Estimated by a model fitted to DFT

According to surrogate HSE06, Na substituting for Ga paired with an extra Co atom between lattice sites at nearest-neighbour distance in zinc-blende GaP (F-43m) has a charge-neutral pair binding energy of 2.57 eV.
According to surrogate HSE06, the Cl-on-O substitution paired with Ge substituting for Al at nearest-neighbour distance in alpha-Al2O3 has a binding energy (positive if they attract) (Cl_O(+1) + Ge_Al(-2) → Cl_O–Ge_Al(-1)) of 1.74 eV.
According to ML-HSE06, Sn occupying one Mo site immediately neighbouring substitutional Sb on the Mo site in bulk 2H-MoS2 has a pair binding energy for a Fermi level at the valence band's top of 0.01 eV.
At the surrogate HSE06 level, Be on Ga's site next to Se on O's site in β-Ga2O3 shows a Fermi-level-dependent binding energy at mid-gap of 0.49 eV.
According to surrogate HSE06, Y substituting for Zr with the K_Hf substitutional defect as its nearest neighbour in Hf0.5Zr0.5O2 in hafnia's polar orthorhombic form, with Hf and Zr in alternate (001) planes has a binding energy of the pair in charge state 0 of 0.27 eV.
According to estimated HSE06, Ga on O's site next to Nb on Al's site in rhombohedral LaAlO3 (R-3c) has a binding energy (positive if they attract) (Ga_O(-1) + Nb_Al(+2) → Ga_O–Nb_Al(+1)) of 1.33 eV.
At the ML-estimated HSE06 level, the nearest-neighbour pair of B occupying one Zr site and an empty Zr lattice site in monoclinic ZrO2 shows a binding energy (positive if they attract) (between neutral defects) of 1.16 eV.
According to estimated HSE06, Te occupying one F site in the first coordination shell of one Li atom in place of a host Ca atom in CaF2 (Fm-3m) has an energy gain upon Li_Ca(0) + Te_F(+4) → Li_Ca–Te_F(+4) of 3.94 eV.
At the surrogate HSE06 level, substitutional C on the O site in the first coordination shell of Na on the Hf sublattice in m-HfO2 shows a binding energy of the -2 complex of 1.56 eV.
According to ML-estimated HSE06, a complex of one N atom in an interstitial position and the Au_C substitutional defect at nearest-neighbour separation in diamond has a fixed-charge binding energy (q = -1) of 2.99 eV.
According to ML-predicted HSE06, Al on Ga's site next to S on As's site in zinc-blende GaAs (F-43m) has a binding energy for all-neutral constituents of 0.07 eV.
According to surrogate HSE06, the first-neighbour pair formed by F occupying one O site and a single Cu atom replacing Ti in anatase TiO2 has a binding energy (positive if they attract) (Cu_Ti(-3) + F_O(+1) → Cu_Ti–F_O(-2)) of 0.63 eV.
At the ML-predicted HSE06 level, Ca on Al's site next to Ga on As's site in zinc-blende AlAs shows a pair binding energy at total charge -1 of 0.39 eV.
At the estimated HSE06 level, K at a site normally held by Cu and substitutional Ag on the Cu site side by side in cuprite Cu2O shows an energy released by the reaction Ag_Cu(0) + K_Cu(0) → Ag_Cu–K_Cu(0) of 0.04 eV.
At the estimated HSE06 level, interstitial Fe next to interstitial Ga in hexagonal GaN shows a binding energy (positive if they attract) (Fe_i(0) + Ga_i(+1) + e⁻ → Fe_i–Ga_i(0)) of 0.96 eV.
According to ML-HSE06, one Cl atom in place of a host As atom next to Zr substituting for Ga in In0.5Ga0.5As, with In and Ga in alternate (001) planes (the real alloy is mostly random) has a stabilization energy of the pair in Cl_As(+2) + Zr_Ga(+1) → Cl_As–Zr_Ga(+3) of -0.43 eV.